Predictions of a model fitted to DFT for materials that may not exist (not simulated directly).

Compound; Space group; System; Theory; Remark; Result
tetragonal Al10PdTi2; I4/mmm; -; ML-DFT (r2SCAN); -; formation energy from the elements -0.37 eV atom⁻¹
tetragonal mercury titanate (HgTiO3); I4/m; Ti-site Mn; an ML model of the study of a defect (r2SCAN, against HSE06's band edges); further charges may be stable; ΔEf of the defect at midgap under optimal growth conditions for its formation 0.32 eV
tetragonal tin (Sn); I41/amd; dilute limit of Hf doping; ML-DFT (r2SCAN); -; impurity solution energy relative to its pure element 0.70 eV
monolayer PdS2 on ZrSiS; -; -; ML-r2SCAN+rVV10 with HSE06 band edges; this method failed a lab check; n-type SBH 0.83 eV
interface between MoTa and ZrO2; -; -; ML-DFT (r2SCAN); "a learned potential made the glass; this method failed a lab check"; EWF 3.97 eV
monoclinic ordered TiGe0.75Si0.25; P21/m; neutral Ti vacancy, Ti-rich; ML-DFT (r2SCAN); -; energy of formation 2.45 eV
Ca3GaAs3; Pnma; (100) surface; an ML model of the study of adsorption in HSE06 (starting from r2SCAN+rVV10's structures); -; O adsorption energy (HSE06) 0.27 eV
monoclinic TaBiCa2O6; C2/m; -; ML-G0W0 with spin-orbit coupling; -; predicted energy gap 3.57 eV